# Estimates from a network trained on simulations for real and hypothetical materials (not first-principles results)

At the ML-r2SCAN meta-GGA level, the neutral V_Ge defect in iron gallium germanide Fe5Ga3Ge2 (Cmcm) (Ge-rich) shows a formation energy of 1.5 eV.
According to ML-r²SCAN+rVV10, the neutral V_Se defect in AlAg8TeSe4 (C2/m) (Se-rich) has a formation energy of 1.5 eV.
According to ML-r2SCAN meta-GGA, the neutral V_N defect in iron nickel gallium nitride Fe6NiGaN2 (Fm-3m) (N-rich) has a formation energy of 0.7 eV.
At the ML-r2SCAN meta-GGA level, the neutral V_In defect in In-Pt compound In3Pt7 (C2/m) (In-rich) shows a formation energy of 2.0 eV.
According to ML-r2SCAN meta-GGA, the neutral V_Si defect in molybdenum silicide MoSi2 (R-3m) (Si-rich) has a formation energy of 2.0 eV.
At the ML-r2SCAN meta-GGA level, a neutral Al vacancy in Ti3Al2CuGeB2 (C2/m) (Al-rich) shows a formation energy of 1.7 eV.
At the ML-r²SCAN+U level, the neutral V_Ti defect in strontium titanium oxide Sr2Ti2O5 (R-3m) (Ti-rich) shows a formation energy of 2.2 eV.
According to ML-r²SCAN+rVV10, the neutral V_Te defect in Zr5Ge3Te (Aea2) (Te-rich) has a formation energy of 3.4 eV.